## HfPdAl4 in P6/mmm
ML-DFT (r2SCAN) results
reflectance (450 nm): 54 %

## Co₂Pb₂Pd₃ in R3̄m
ML-DFT (r2SCAN) results
reflectance (450 nm): 54 %